Output of a DFT surrogate for materials that may not exist (not simulated directly).

1. NaTaO3/BiGaO3 interface, coherently strained to (001)-oriented LaSc0.25In0.75O3: an ML model of a dielectric-dependent hybrid+SOC (remark: this method failed a lab check) conduction band offset Ec(BiGaO3) − Ec(NaTaO3) -0.23 eV
2. orthorhombic Sc2W3O12 (space group Pbcn), O-site N: ML-r2SCAN with HSE06 band edges (remark: further charges may be stable) ε(0/−) − Ev 2.58 eV
3. glassy Mg0.62Al0.28Sc0.1Ox: an ML model of a learned potential ρ 3.05 g/cm³
4. β-Al0.25In0.5Ga1.25O3/β-Ga2O3 on β-Al0.75In0.25GaO3(−201): an ML model of a dielectric-dependent hybrid+SOC (remark: this method failed a lab check) conduction band offset Ec(β-Ga2O3) − Ec(β-Al0.25In0.5Ga1.25O3) 0.01 eV
5. PbTiO3/Na0.5Ag0.5SbO3 interface, coherently strained to (001)-oriented GdScO3: an ML model of a dielectric-dependent hybrid+SOC (remark: this method failed a lab check) valence band offset Ev(PbTiO3) − Ev(Na0.5Ag0.5SbO3) 0.56 eV
6. interface between AuZn and β-Ga2O3(100): ML-DFT (r2SCAN) energy per unit interface area 0.90 J/m2
7. Hf2Zr4Ti (space group C2/m), (31-2) surface: ML-DFT (r2SCAN) surface energy per unit area 1.73 J/m2
8. orthorhombic NaGa3(As3)As3 (space group Pmn21), (110) face: ML-DFT (r2SCAN) ionization potential 4.60 eV
9. glassy Ge–Sb–Te–Se (10 at.% Ge, 40 at.% Sb, 8 at.% Te and 42 at.% Se): ML-r2SCAN+rVV10 (remark: a learned potential made the glass) formation energy -0.09 eV atom⁻¹
10. hexagonal W2MnFe3 (space group P63/mmc), (10-12) face: ML-DFT (r2SCAN) workfunction 4.25 eV
11. tetragonal Co6Ga2O (space group P4/mmm), (112) face: ML-DFT (r2SCAN) workfunction 4.75 eV
12. monoclinic NaBaSbS3 (space group C2/c): ML-HSE06, on the structure from r2SCAN+rVV10 ion-clamped dielectric constant from the HSE06 hybrid functional 5.07
13. glassy As–Se–S (17 at.% As, 29 at.% Se and 54 at.% S): ML-r2SCAN+rVV10 (remark: a learned potential made the glass) formation energy 0.04 eV atom⁻¹
14. crystalline TiW on amorphous ZrO2 with 4.5 O/nm² between them: ML-DFT (r2SCAN) (remark: a learned potential made the glass) rigid work of separation 4.03 J/m2
15. PdSb2 on GaP(001): ML-r2SCAN with HSE06 band edges (remark: this method failed a lab check) φBn 1.39 eV
16. face-centered tetragonal In, Pd as a dilute alloying solute: ML-DFT (r2SCAN) ΔH_sol (elemental solute reference) -0.47 eV